RaNbAsO6 (P312); ML-DFT-r2SCAN; valence-band density-of-states effective mass 3.40 m_0
NiN6Br2 (P-1); ML-r²SCAN+rVV10; V/N 17.6 A^3/atom